a Pm3̄m NiAl (110)/R3̄ TiNb₃O₆ (101̄1) stack was studied in ML-r²SCAN+rVV10 with HSE06 band edges (remark: this method failed a lab check), where its electron barrier equals 0.51 eV. BiVF₆ in Immm, orthorhombic was studied in ML-r²SCAN+U, where its mean electron effective mass equals 12.9 electron masses. V_Ba migration in Ba₆SiO₈ in Fm3̄m, cubic (ion charge: 2, path: the easiest) was studied in ML-HSE06 on a learned potential's paths, where its migration barrier equals 0.93 eV. Within ML-r²SCAN+rVV10 with HSE06 band edges, a Pm3̄m YZn (110)/Pmn2₁ AgCd₂GaS₄ (100) stack (remark: this method failed a lab check) is found to have an electron barrier of 0.08 eV. Ba₅NiMo₄O₁₈ in C2, monoclinic was studied in ML-DFT (r2SCAN), where its electronic permittivity by r2SCAN equals 4.40. I4₁/amd ScPO₄ (110)/P6₃/mmc WSe₂ (0001) was studied in ML-r²SCAN+rVV10 with HSE06 band edges, where its valence offset (film less substrate) equals -4.32 eV. A (100)-oriented surface of La₂Pa₄Ga₉Tc₂Pt in P4mm, tetragonal was studied in ML-DFT (r2SCAN), where its work function equals 3.74 eV. Within ML-DFT (r2SCAN), diamond (110) covered by Rh₂Ge is found to have an interface energy of 4.25 J/m². Within ML-DFT (r2SCAN), Y₂Zr₃N₄ in C2/m, monoclinic is found to have a resistivity at 300 K of 42.4 μΩ cm. Within ML-hybrid DFT (HSE06), Tl₈Zn₃Ag₄F₂₁ in P1, triclinic is found to have an estimated band gap of 0.63 eV. Within ML-DD-RSH-CAM, S-site Br in Ba₂SnTe₂S₂ in P2₁/m, monoclinic (remark: further charges may be stable) is found to have a transition level above valence band (0/-1) of 1.36 eV. a RhTe₂ contact to 1L-GeSe was studied in ML-r²SCAN+rVV10 with HSE06 band edges (remark: this method failed a lab check), where its electron barrier equals 1.54 eV. Pnma SnS (100)/R3̄m MgAl₂Se₄ (0001) was studied in ML-r²SCAN+rVV10 with HSE06 band edges, where its valence offset (film less substrate) equals 0.72 eV. double perovskite Ca₂GaNbO₆ was studied in ML-r²SCANh (remark: without LO-TO splitting), where its highest zone-center phonon frequency equals 818 cm⁻¹. A (0001)-oriented surface of Zr₂PTe₂ in R3̄m, rhombohedral was studied in ML-r²SCAN+rVV10, where its surface energy equals 0.17 J/m². Within ML-DFT (r2SCAN), a (101)-oriented surface of AgReO₄ (silver perrhenate) in I4₁/a, tetragonal is found to have an ionization potential of 6.84 eV.